These calculated values have been blurred a little, so none is exact

## 4H-carborundum, complex formed by H at an interstitial site and an O dopant on a C site
approximate HSE results
pairing energy (Fermi level at the valence band maximum, > 0 is attractive): -0.78 eV

## cubic yttrium sesquioxide in Ia-3, complex formed by interstitial O and a Si dopant on an Y site
approximate HSE results
remark: the host may rearrange around Si_Y–O_i(+3)
pairing energy (Si_Y⁺² + O_i⁺¹ → (Si_Y–O_i)⁺³, > 0 is attractive): 0.63 eV

## zinc-blende cadmium(II) telluride, complex formed by a P dopant on a Te site and an In dopant on a Cd site
approximate HSE results
pairing energy (In_Cd⁺¹ + P_Te⁻¹ → (In_Cd–P_Te)⁰, > 0 is attractive): 0.22 eV

## beta-trisilicon tetranitride in P63/m, complex formed by an O dopant on a N site and a B dopant on a Si site
approximate HSE results
remark: the host may rearrange around O_N(-1)
pairing energy (B_Si⁻¹ + O_N⁻¹ → (B_Si–O_N)⁻², > 0 is attractive): -0.55 eV